Surrogate-model predictions

With estimated r²SCAN+rVV10, we obtain for Im-3m K(111)/P-62m Pd2Si(0001) an interfacial work of separation of 1.23 J m⁻². With estimated r²SCAN+rVV10, we obtain for Fm-3m Au(111)/I-42d CuPN2(100) (remark: this method failed a lab check: work of separation) an interfacial work of separation of 1.8 J m⁻². Calculations on Fm-3m Cu(111)/Fm-3m Li2Se(111) with estimated r²SCAN+rVV10 (remark: this method failed a lab check: work of separation) yield an interfacial work of separation of 0.71 J m⁻². Calculations on Cmcm FeAl6(100) on P6/mmm ScB2(10-11) with estimated r²SCAN+rVV10 yield an interfacial work of separation of 2.63 J m⁻². Calculations on I4/m Nb4N5(001)/Fm-3m NaBr(100) with estimated r²SCAN+rVV10 (remark: this method failed a lab check: work of separation) yield an interfacial work of separation of 0.51 J m⁻². With estimated r²SCAN+rVV10, we obtain for Fm-3m Al(100)/P4/mbm Nb3B2(111) an interfacial work of separation of 3.79 J m⁻². With estimated r²SCAN+rVV10, we obtain for R-3m NiCl2(0001)/Fm-3m CaF2(111) an interfacial work of separation of 0.23 J m⁻². With estimated r²SCAN+rVV10, we obtain for Fddd TiSi2(111)/P6/mmm AlB2(0001) an interfacial work of separation of 2.09 J m⁻². Calculations on Pm-3m BaZrO3(110)/Immm LiC(112) with estimated r²SCAN+rVV10 yield an interfacial work of separation of 1.35 J m⁻². Calculations on Rh(001) deposited on RuB2(110) with estimated r²SCAN+rVV10 (remark: this method has passed no lab check, and failed one on pairs that react) yield an interfacial work of separation of 4.97 J m⁻². Calculations on P4/mbm Hf3Ge2(110) on P21/c La2SiO5(10-1) with estimated r²SCAN+rVV10 (remark: this method failed a lab check: work of separation) yield an interfacial work of separation of 1.68 J m⁻². With estimated r²SCAN+rVV10, we obtain for Ce(001) deposited on MoO3(100) (remark: this method failed a lab check: a work of adhesion's change between two substrates) an interfacial work of separation of 4.69 J m⁻². Calculations on Fm-3m Co(110) on Pmc21 ScAlN2(110) [wurtzite (10-10)] with estimated r²SCAN+rVV10 (remark: this method failed a lab check: work of separation) yield an interfacial work of separation of 2.28 J m⁻². With estimated r²SCAN+rVV10, we obtain for Cr(110) deposited on Si-terminated V3Si(111) (remark: this method has passed no lab check, and failed one on pairs that react) an interfacial work of separation of 3.93 J m⁻². Calculations on P63/mmc Co(10-10) on Pnma CsPbBr3(010) with estimated r²SCAN+rVV10 (remark: this method failed a lab check: work of separation) yield an interfacial work of separation of 1.15 J m⁻². With estimated r²SCAN+rVV10, we obtain for Fm-3m Ir2P(100)/Fm-3m Rh(111) an interfacial work of separation of 4.93 J m⁻². Calculations on P-31m Ta2N(10-10)/P63/mmc PtSn(10-10) with estimated r²SCAN+rVV10 yield an interfacial work of separation of 2.64 J m⁻². With estimated r²SCAN+rVV10, we obtain for Cmcm VB(111)/P21/c LaVO4(010) (remark: this method failed a lab check: work of separation) an interfacial work of separation of 1.16 J m⁻². Calculations on Cmcm Zr3AlN(021)/I-42m Cu2CdSiTe4(001) with estimated r²SCAN+rVV10 (remark: this method failed a lab check: work of separation) yield an interfacial work of separation of 1.97 J m⁻². With estimated r²SCAN+rVV10, we obtain for Fm-3m BaF2(110)/Ima2 Sr2In2O5(100) an interfacial work of separation of 1.43 J m⁻². With estimated r²SCAN+rVV10, we obtain for I4/mmm Sr4As2O(001)/P-31m CdAs2O6(10-12) an interfacial work of separation of 2.07 J m⁻². Calculations on Cmcm YGe3(010) on Im-3m K(100) with estimated r²SCAN+rVV10 yield an interfacial work of separation of 1.31 J m⁻². Calculations on Fd-3m C(111) on I-42d CuPN2(100) with estimated r²SCAN+rVV10 yield an interfacial work of separation of 3.85 J m⁻². With estimated r²SCAN+rVV10, we obtain for Fm-3m Pt(110)/I41md NbP(001) an interfacial work of separation of 5.05 J m⁻². With estimated r²SCAN+rVV10, we obtain for Im-3m Nb(110) on P-3m1 BaMg2As2(0001) (remark: this method failed a lab check: work of separation) an interfacial work of separation of 1.63 J m⁻². Calculations on P4/mcc NbTe4(110) on Fm-3m CdF2(110) with estimated r²SCAN+rVV10 (remark: this method failed a lab check: work of separation) yield an interfacial work of separation of 0.45 J m⁻². With estimated r²SCAN+rVV10, we obtain for P63/mmc Re(10-10)/Pmmn Cu3Sn(001) an interfacial work of separation of 3.76 J m⁻². With estimated r²SCAN+rVV10, we obtain for Im-3m Na(100)/P63/mmc Ti(0001) an interfacial work of separation of 1.16 J m⁻². With estimated r²SCAN+rVV10, we obtain for F-43m CuBr(110)/Pm-3m Ca3BiN(110) an interfacial work of separation of 0.65 J m⁻². With estimated r²SCAN+rVV10, we obtain for P42/mnm Bi2MgO6(110)/Pbam Ca2SnO4(101) an interfacial work of separation of 1.66 J m⁻². With estimated r²SCAN+rVV10, we obtain for P63/mcm Hf5Ge3(0001)/P63/mmc Ti3SiC2(0001) an interfacial work of separation of 4.2 J m⁻². Calculations on Cmcm TiSi2(001)/Fm-3m Mg2Sn(111) with estimated r²SCAN+rVV10 (remark: this method failed a lab check: work of separation) yield an interfacial work of separation of 0.95 J m⁻².